Compound; Space group; System; Method; Remark; Result
AlLiCu2Te4; R3c, No. 161; (11-20) surface plane; ML-r²SCAN; -; energy of chlorine adsorption with the regularized-restored SCAN (r²SCAN) functional -0.8 eV
Ta2MgS6; Pbcn, No. 60; neutral point defect V_{Mg}, Mg-rich chemical potentials; ML-r²SCAN; -; E_f 5.2 eV
melt-quenched amorphous La-Si-Sc-O (cation ratio La:Si:Sc = 63:25:12); -; -; ML-HSE06; a learned potential made the glass; predicted band gap (tail states included) 5.3 eV
ordered CsFeSn0.125Si1.875O6; P1, No. 1; -; ML-r²SCAN+U; -; G 20 GPa
SnIn2O4; Pbca, No. 61; (001) surface plane; ML-r²SCAN+rVV10; -; E_surf 0.6 J/m2
NH4MnPO4·H2O; Pmn21; -; ML-HSE06; -; ion-clamped dielectric constant 2.5
Hf2WO6; P42/mnm; -; ML-r²SCAN; -; G 94 GPa
Fm-3m KF(100) on R-3c Al2O3(0001); -; -; ML-r²SCAN+rVV10 with HSE06 band edges; -; VBO (KF relative to Al2O3) -2.1 eV
TcVTlKS4O17; P212121, No. 19; -; ML-r²SCAN; -; hole effective mass mh* 16 m0
YSrAs2; Pnma, No. 62; -; ML-r²SCAN; -; plasma energy ħω_p 2.0 eV
Tl4ZnCs; Cmcm, No. 63; -; ML-r²SCAN; -; formation energy from the elements -0.1 eV atom⁻¹
Si1−xGex (x = 0.65625)/Si1−xGex (x = 0.4375) heterojunction, pseudomorphic on Si0.03125Ge0.96875(001); -; -; ML-HSE06 + SOC; this method failed a lab check; VBO (Si0.34375Ge0.65625 relative to Si0.5625Ge0.4375) 0.1 eV
SrPdP2O8; C2/c, No. 15; T/K = 300; ML-r²SCAN; -; isotopically pure lattice thermal conductivity 3 W/mK
Zn2Sc2B4O11; C2/c, No. 15; point defect F_{O}; ML-DD-RSH-CAM; further charges may be stable; E(0/+) - E_VBM 6.7 eV
MgZn2Po3; Cc; -; ML-HSEsol; without LO-TO splitting; highest-frequency Γ mode without LO–TO splitting 248 1/cm
Mn2NaKSe3; C2221, No. 20; -; ML-rev-vdW-DF2; -; predicted energy gap 1.6 eV
Ga2Pt; Fm-3m, No. 225; -; ML-r²SCAN; -; plasma energy ħω_p 8.5 eV
Cu2BaSe2; I4/mmm, No. 139; -; ML-r²SCAN; -; low-frequency dielectric constant 23
Hf4GeTe3; R-3m, No. 166; (10-17) surface plane; ML-r²SCAN; -; work function 3.9 eV
melt-quenched amorphous Zr-W-O (cation ratio Zr:W = 82:18); -; -; ML-r²SCAN+rVV10; a learned potential made the glass; formation energy -3.3 eV atom⁻¹
Nb(110) on top of V-terminated V3Si(001); -; -; ML-r²SCAN+rVV10; this method failed a lab check; ideal work of separation 4.4 J/m2
cubic KHgF3(110)/cubic SrS(100) heterojunction; -; -; ML-r²SCAN+rVV10 with HSE06 band edges; -; VBO (KHgF3 relative to SrS) -1.1 eV
RhSr2TeO6; C2/m, No. 12; -; ML-r²SCAN; -; isotope-pure κph at T = 300 K, averaged over directions (BTE, r2SCAN) 4 W/mK
BaMn2CuS4; Cmc21; Ba on Mn's site; ML-DD-RSH-CAM; further charges may be stable; E(0/+) - E_VBM 0.6 eV
Cr(110)–single-layer BiOI interface; -; -; ML-r²SCAN+rVV10; -; work of adhesion W_adh for rigid separation 1.0 J/m2
Cu4GaSi; C2/c, No. 15; -; ML-r²SCAN; -; predicted energy gap 0.0 eV
melt-quenched amorphous Ge4Te3S3; -; -; ML-r²SCAN+rVV10; a learned potential made the glass; modulus of elasticity 24 GPa
P; Cmce, No. 64; dilute point defect B_{P}; ML-r²SCAN+rVV10; -; dissolution energy from the elemental solute 0.9 eV
Fe3RuS8; P2/m; -; ML-r²SCAN; -; predicted energy gap 0.9 eV
PdCs4P2S8; P-1, No. 2; -; ML-r²SCAN+rVV10; -; formation energy from the elements -1.0 eV atom⁻¹
Au5Ru35PdBa19; P-31m, No. 162; diffusion of interstitial Ru, path: the easiest; ML-r²SCAN on a learned potential's paths; -; migration barrier 1.0 eV
SiO2/HfO2 (amorphous, oxide dipole layer with Lu/Sc = 75/25); -; -; ML-r²SCAN; "a learned potential made the glass; this method failed a lab check; the HfO2 is largely crystalline"; Vt shift -0.22 V